Machine-learning estimates, not calculations

ML-estimated r2SCAN+rVV10 predicts that tetragonal TaRu(110) covered by cubic NdTe(100) has a work of separation of 2.25 J/m².
ML-estimated r2SCAN+rVV10 gives trigonal La2O2S(0001) covered by cubic ZnAl2S4(111) a work of separation of 1.33 J/m².
ML-estimated r2SCAN+rVV10 gives tetragonal AgGaSe2(101) covered by cubic RuSe2(100) a work of separation of 0.65 J/m².
ML-estimated r2SCAN+rVV10 gives trigonal Tm2O2S(01-11) covered by tetragonal In(101) (remark: this method failed a lab check: work of separation) a work of separation of 0.78 J/m².
ML-estimated r2SCAN+rVV10 predicts that the Be(0001)/ReB2(10−10) interface (remark: this method has passed no lab check, and failed one on pairs that react) has a work of separation of 4.41 J/m².
ML-estimated r2SCAN+rVV10 predicts that Cd(0001) on Ti-ended Ti5Si3(0001) (Mn5Si3 structure) (remark: this method has passed no lab check, and failed one on pairs that react) has a work of separation of 2.41 J/m².
ML-estimated r2SCAN+rVV10 predicts that the V(110)/KBr(110) interface (remark: this method failed a lab check: a work of adhesion's change between two substrates) has a work of separation of 0.56 J/m².
ML-estimated r2SCAN+rVV10 gives cubic TbAs(100) covered by cubic LiZn(110) a work of separation of 1.44 J/m².
ML-estimated r2SCAN+rVV10 predicts that hexagonal Na3Sb(0001) covered by orthorhombic W2C(010) (remark: this method failed a lab check: work of separation) has a work of separation of 1.44 J/m².
ML-estimated r2SCAN+rVV10 predicts that hexagonal GaN(11-20) covered by hexagonal Re(10-10) (remark: this method failed a lab check: work of separation) has a work of separation of 2.82 J/m².
ML-estimated r2SCAN+rVV10 predicts that tetragonal NbRu(101) covered by monoclinic TaSb2(20-1) has a work of separation of 3.19 J/m².
ML-estimated r2SCAN+rVV10 gives orthorhombic Ca2Si(100) covered by hexagonal ZrB2(10-11) (remark: this method failed a lab check: work of separation) a work of separation of 1.63 J/m².
ML-estimated r2SCAN+rVV10 predicts that cubic TmAu(110) covered by cubic LaPb3(110) has a work of separation of 1.86 J/m².
ML-estimated r2SCAN+rVV10 gives Fm-3m LaBi(100) on P63/mcm Zr5Ge3(10-10) a work of separation of 2.02 J/m².
ML-estimated r2SCAN+rVV10 predicts that tetragonal BaS3(101) covered by cubic Pt(111) (remark: this method failed a lab check: work of separation) has a work of separation of 1.35 J/m².
ML-estimated r2SCAN+rVV10 gives P42/mnm MoO2(101) on Pbcm TlF(100) (remark: this method failed a lab check: work of separation) a work of separation of 0.66 J/m².